formula; symmetry; functional; elastic stiffness C11 [GPa]
intermetallic Pd2MnGa; I4/mmm, tetragonal; ML-r2SCAN; 187
scandium hafnium phosphide ScHf2P; Cmcm, orthorhombic; ML-r2SCAN; 198
Cs2Pd3US6; Fmmm; ML-r2SCAN; 59
C4H12BN; P-1; ML-r²SCAN+rVV10; 24
intermetallic SrCd; Pm-3m, cubic; ML-r2SCAN; 41
Ca6C2Se2S; C2/m, monoclinic; ML-r2SCAN; 92
Au2MoNiCu2Ga2; P6/mmm, hexagonal; ML-r2SCAN; 239
intermetallic VMoRh3; P-3m1, trigonal; ML-r2SCAN; 488
Sn2H2CuN5O2; P21/c, monoclinic; ML-r²SCAN+rVV10; 101
barium palladium arsenide Ba2PdAs; P21/m, monoclinic; ML-r2SCAN; 55
intermetallic Y6AgPd; I4/mmm, tetragonal; ML-r2SCAN; 87
Tl5Hg2I4Cl5; I4/mcm; ML-r²SCAN+rVV10; 34